Np₂GeTe (101̄4) (R3̄m) / ML-DFT-PBEsol / work function φ 3.7 eV
CaZrTcSeCl2 (Cm), (010) surface / ML-DFT-r2SCAN / work function φ 3.6 eV
In2Ta3HS6 (P-3c1), (11-20) surface / ML-r2SCAN+rVV10 / work function φ 4.6 eV
Zr₂W₃Re (1 0 0) (P4₃32) / ML-DFT-r2SCAN / work function φ 3.9 eV
TiCo₉Si₂ (1 1 0) (I4₁/amd) / ML-DFT-r2SCAN / work function φ 4.6 eV
RbHgSb (1 0 0) (P6₃/mmc) / ML-r2SCAN+rVV10 / work function φ 3.0 eV
Ti₁₂Cu₇Si₂Ag₃Sn₃ (0 1 0) (Amm2) / ML-DFT-r2SCAN / work function φ 4.3 eV
Hf2AlO6 (P42/mnm), (110) surface / ML-DFT-r2SCAN / work function φ 6.9 eV
AlIr₂Sn (1 0 4) (P4/mmm) / ML-DFT-r2SCAN / work function φ 4.8 eV
Y₃AlN (1 1 0) (Pm3̄m) / ML-DFT-r2SCAN / work function φ 2.6 eV
ScRh3B (Pm-3m), (221) surface / ML-r2SCAN+rVV10 / work function φ 4.5 eV
Ta₈CrGa₂Ni (1 1 4̄) (C2/c) / ML-DFT-r2SCAN / work function φ 4.1 eV